Rough figures, taken from calculations and perturbed at random.

In the approximate HSE06 hybrid DFT description of the H–vacancy complex (H_i–V_S) in zinc blende ZnS, the metastable (0/-1) acceptor level below the conduction band is 0.85 eV.
In approximate r2SCAN meta-GGA, the bulk-to-interface segregation energy ΔE_seg (GaAs bulk reference) associated with substitutional C on the As or P site at the In0.5Ga0.5P/GaAs(001) heterointerface (0.78×10¹⁴ cm⁻²) is about 0.01 eV.
The short answer is that the approximate HSE06 hybrid DFT pair binding energy (neutral pair from neutral constituents, isolated defects minus complex) for the vacancy–Sb complex (V_O–Sb_Ge) in rutile germanium oxide is 1.70 eV.
Turning to Se in place of Ge or Si at the interface of Ge on Si(001) (1.69×10¹⁴ per cm²), the approximate HSE06 hybrid DFT segregation energy relative to bulk silicon amounts to about 0.02 eV.
We report the approximate r2SCAN meta-GGA bulk-to-interface segregation energy ΔE_seg (Si0.5Ge0.5 bulk reference) for Ga substituting for Ge or Si at the Si0.5Ge0.5/Si(111) heterointerface (0.65×10¹⁴ cm⁻²) (remark: the alloy is an ordered stand-in) as 0.01 eV.
Note that the approximate r2SCAN meta-GGA segregation energy relative to bulk germanium for Al_Ge at the GaAs/Ge(110) heterointerface (1.46×10¹⁴ cm⁻²) is -0.2 eV.
What does approximate r2SCAN meta-GGA give for the pair binding energy (As_Ge^{+1} + F_i^{-1} → (As_Ge-F_i)^{0}, isolated defects minus complex) of the F–As complex (F_i–As_Ge) in diamond-cubic germanium (Fd-3m)? about 0.3 eV.
For the Zn–Ge complex (Zn_Al–Ge_Al) in α-aluminium oxide (R-3c), the pair binding energy (Ge_Al^{-1} + Zn_Al^{-1} → (Ge_Al-Zn_Al)^{-2}, isolated defects minus complex) expected from approximate r2SCAN meta-GGA is -0.19 eV.
We report the approximate r2SCAN+rVV10 with HSE06 band edges barrier height for electrons going from PtTe2 to PtSTe for monolayer PtSTe stacked on monolayer PtTe2 as -0.1 eV.
